Surrogate-model predictions

{"formula": "film of cubic Nb₃Pt(100) on orthorhombic TiSi(110)", "xc": "estimated r2SCAN+rVV10", "W_sep [J m-2]": 3.96}
{"formula": "film of B₂₇-TiB(210) on fcc Au(110)", "xc": "estimated r2SCAN+rVV10", "W_sep [J m-2]": 3.16}
{"formula": "Pmc21 AlGaN2(010) [wurtzite (10-10)] on Fddd Ag2SeO4(001)", "xc": "estimated r2SCAN+rVV10", "W_sep [J m-2]": 1.65}
{"formula": "film of monoclinic TaTe₂(20-1) on hexagonal Hf₅Si₃(10-11)", "xc": "estimated r2SCAN+rVV10", "W_sep [J m-2]": 1.6}
{"formula": "film of hexagonal AuSn(10-11) on wurtz-stannite AgCd₂GaS₄(100)", "xc": "estimated r2SCAN+rVV10", "remark": "this method failed a lab check: work of separation", "W_sep [J m-2]": 0.78}
{"formula": "film of CrB-type TaB(010) on rhombohedral Bi₂Te₂Se(0001)", "xc": "estimated r2SCAN+rVV10", "remark": "this method failed a lab check: work of separation", "W_sep [J m-2]": 2.09}
{"formula": "R-3m PdCoO2(01-12) on Fm-3m Ni(111)", "xc": "estimated r2SCAN+rVV10", "W_sep [J m-2]": 2.67}
{"formula": "film of hexagonal Ho(0001) on cubic ScAl₃(100)", "xc": "estimated r2SCAN+rVV10", "W_sep [J m-2]": 2.72}
{"formula": "Fm-3m Ni(111) on Fddd SrN6(011)", "xc": "estimated r2SCAN+rVV10", "remark": "this method failed a lab check: work of separation", "W_sep [J m-2]": 0.68}
{"formula": "film of tetragonal Hf₂Si(101) on CsCl-type LiTl(100)", "xc": "estimated r2SCAN+rVV10", "W_sep [J m-2]": 2.12}
{"formula": "P4/mmm SrNb4O6(001) on P42/m PdS(001)", "xc": "estimated r2SCAN+rVV10", "remark": "this method failed a lab check: work of separation", "W_sep [J m-2]": 1.83}
{"formula": "film of sulvanite-type Cu₃VSe₄(110) on cubic ScF₃(110)", "xc": "estimated r2SCAN+rVV10", "W_sep [J m-2]": 0.54}
{"formula": "film of WC-type MoP(10-11) on cubic VN(100)", "xc": "estimated r2SCAN+rVV10", "W_sep [J m-2]": 2.32}
{"formula": "film of hexagonal NbSe₂(0001) on tetragonal TaAs(101)", "xc": "estimated r2SCAN+rVV10", "W_sep [J m-2]": 0.85}
{"formula": "film of marcasite-type NiSb₂(010) on cubic Rb₂Te(111)", "xc": "estimated r2SCAN+rVV10", "remark": "this method failed a lab check: work of separation", "W_sep [J m-2]": 0.4}
{"formula": "film of rhombohedral NaInS₂(10-14) on cubic BeS(100)", "xc": "estimated r2SCAN+rVV10", "W_sep [J m-2]": 0.7}
{"formula": "film of rhombohedral LaCuO₃(01-12) on hexagonal MgTe(11-20)", "xc": "estimated r2SCAN+rVV10", "remark": "this method failed a lab check: work of separation", "W_sep [J m-2]": 1.95}
{"formula": "C2/m Ni3Sn4(100) on Fm-3m ScAs(100)", "xc": "estimated r2SCAN+rVV10", "W_sep [J m-2]": 1.96}
{"formula": "film of fcc Pd(111) on tetragonal W₅Si₃(101)", "xc": "estimated r2SCAN+rVV10", "W_sep [J m-2]": 4.68}
{"formula": "film of tetragonal Ir₃Si(001) on pyrochlore Bi₂Ir₂O₇(100)", "xc": "estimated r2SCAN+rVV10", "W_sep [J m-2]": 2.3}
{"formula": "film of hexagonal ZrB₂(0001) on tetragonal Sr₂TiO₄(110)", "xc": "estimated r2SCAN+rVV10", "remark": "this method failed a lab check: work of separation", "W_sep [J m-2]": 1.83}
{"formula": "Pm-3m KTaO3(100) on F-43m ZnS(110)", "xc": "estimated r2SCAN+rVV10", "W_sep [J m-2]": 0.4}
{"formula": "film of hexagonal Co(10-10) on tetragonal KrF₂(101)", "xc": "estimated r2SCAN+rVV10", "remark": "this method failed a lab check: work of separation", "W_sep [J m-2]": 3.3}
{"formula": "film of cubic FeRh(110) on cubic TiC(100)", "xc": "estimated r2SCAN+rVV10", "W_sep [J m-2]": 3.14}